Properties predicted by machine learning for known or invented materials (not first-principles results):

ML-r2SCAN+rVV10 run on Ia-3 Y2O3(110) on R-3m NaScO2(10-14) finished: potential step due to the interface dipole = -0.30 eV
ML-r2SCAN+rVV10 run on rhombohedral CdCl₂(0001) with a hexagonal NbSe₂(0001) overlayer finished: potential step due to the interface dipole = 0.11 eV